Neural-network predictions for possibly hypothetical materials (not calculations):

When the TiSi2–ZnTe(110) interface is calculated with ML-r²SCAN, the interfacial energy is 1.2 J m⁻². We ran ML-r²SCAN on Ag3V on amorphous HfSiO4 (remark: a learned potential made the glass) and found that its work of adhesion Wad for rigid separation is 0.4 J m⁻². We ran ML-r²SCAN+rVV10 with HSE06 band edges on tetragonal TeO2(101) on top of trigonal BaMg2P2(0001) and found that its band offset VBM(TeO2) − VBM(BaMg2P2) is -2.1 eV. When the HfVN(103) surface (P4/nmm) is calculated with ML-r²SCAN, the surface energy per unit area is 2.4 J m⁻².